## platinum monobismuthide in No. 194, Bi and Pt on each other's sites, charge: 0
ML-r²SCAN results
site-exchange energy for two neighboring atoms: 2.97 eV